Within ML-r2SCAN+rVV10, Cu8Cd3RhGe4Te8Se8 (space group Imm2) is found to have a shear modulus of 21 GPa.

Within ML-r2SCAN meta-GGA, Pr8Se3S3N2Cl6 (space group P63mc) is found to have a total (electronic + ionic) dielectric constant of 16.

Within ML-r2SCAN on a learned potential's paths, O migration by the vacancy mechanism in Li2NpMo2O10 (space group P-1) (charge: -2, path: the easiest) is found to have an activation barrier for hopping of 0.7 eV.

ScPoAsSeO (space group R-3m) was studied in ML-r2SCAN meta-GGA, where its E_form equals -1.5 eV per atom.

Within ML-r2SCAN+rVV10 with HSE06 band edges, P_Te in AgCuAl2Te4 (space group I-42m) (remark: further charges may be stable) is found to have a (-/0) defect level above the top of the valence band of 0.3 eV.

Within ML-r2SCAN meta-GGA, a Sr2Pd/Cd2SeTe(001) stack is found to have a specific interfacial energy of -2.3 J m-2.

the In0.25Ga0.75As/Al0.375Ga0.625As0.75P0.25 heterojunction, coherently strained to (001)-oriented GaAs0.8125P0.1875 was studied in ML-HSE06 with spin–orbit coupling (remark: this method failed a lab check), where its ΔEc (Al0.375Ga0.625As0.75P0.25 relative to In0.25Ga0.75As) equals 0.5 eV.

Al_B in SrBiBS4 (space group P21/m) was studied in ML-DD-RSH-CAM (remark: further charges may be stable), where its (0/+) defect level above the top of the valence band equals 0.3 eV.

Within ML-HSE06 with spin–orbit coupling, the In0.4375Ga0.5625As0.4375Sb0.5625/CdSe0.9375Te0.0625 heterojunction, coherently strained to (001)-oriented InAs (remark: this method failed a lab check) is found to have a ΔEv (In0.4375Ga0.5625As0.4375Sb0.5625 relative to CdSe0.9375Te0.0625) of 1.1 eV.

PrAlTl2InAu4 (space group R3) was studied in ML-HSE06 hybrid DFT (remark: 4f levels left out), where its estimated band gap equals 0.0 eV.

Zr5Ni3Sb5Pd2 (space group P63mc) was studied in ML-r2SCAN meta-GGA, where its estimated band gap equals 0.0 eV.

Within ML-r2SCAN meta-GGA, Sr3Au2In9 (space group Immm) is found to have a shear modulus of 25 GPa.

the K3AgI2(11-20) surface (space group P-3m1) was studied in ML-r2SCAN meta-GGA, where its IP equals 3.7 eV.

Hf8AlGa3O22 (space group Pm) was studied in ML-r2SCAN meta-GGA, where its total (electronic + ionic) dielectric constant equals 18.

Within ML-r2SCAN+rVV10 with HSE06 band edges, Cu_Cd in ZnCd3Se4 (space group Pmn21) (in the growth limit that most favours this defect) (remark: further charges may be stable) is found to have a midgap formation energy of 0.4 eV.

Within ML-r2SCAN meta-GGA, a dilute Si solute in Nb (space group Im-3m) is found to have an enthalpy of solution from the pure element of -1.1 eV.

Within ML-r2SCAN+rVV10, amorphous Zr11Te60S29 (at.%) (remark: a learned potential made the glass) is found to have a Young's modulus of elasticity of 22 GPa.

Within ML-r2SCAN with hybrid band edges, amorphous Ga0.8Mg0.2O1.02N0.25 on InAlAs2 (remark: a learned potential made the glass; this method failed a lab check) is found to have a conduction band offset (Ga0.8Mg0.2O1.02N0.25 relative to InAlAs2) of -0.1 eV.

a LaPd5/CdTe(001) stack was studied in ML-r2SCAN with HSE06 band edges (remark: this method failed a lab check), where its Schottky barrier to the conduction band equals 0.2 eV.

amorphous Ga4Si11Te85 (at.%) was studied in an ML model of a learned potential, where its density equals 5.3 g cm⁻³.

Within ML-r2SCAN meta-GGA, Sr2Pt4InSb3 (space group P-4m2) is found to have a bulk modulus of 98 GPa.

Within ML-r2SCAN meta-GGA, Al_Si in silicon nitride (space group P63/m) (remark: further charges may be stable) is found to have a (-/0) defect level above the top of the valence band of 0.7 eV.

Cu(001) on TiO2(101) (anatase structure) was studied in ML-r2SCAN+rVV10 with HSE06 band edges, where its Schottky barrier to the conduction band equals 0.1 eV.

Within ML-r2SCAN+U, KCoF4 (space group P21/c) is found to have an E_form of -2.6 eV per atom.